Formula & Space group & Functional & Estimated VBM–CBM gap [eV] \\
\hline
monoclinic cadmium diphosphate (Cd$_{2}$P$_{2}$O$_{7}$) & C2/c & ML-DFT-r2SCAN & 3.72 \\